Sr2Y24Pd13Pt3 (P-3)
functional: ML-DFT-r2SCAN
daylight through a 10 nm film: 36 %

Mg3AgY2 (Cmmm)
functional: ML-DFT-r2SCAN
daylight through a 10 nm film: 31 %

Y4S7 (P-42m)
functional: ML-r2SCAN+rVV10
daylight through a 10 nm film: 90 %

SrHf3Al6Co5 (R3m)
functional: ML-DFT-r2SCAN
daylight through a 10 nm film: 24 %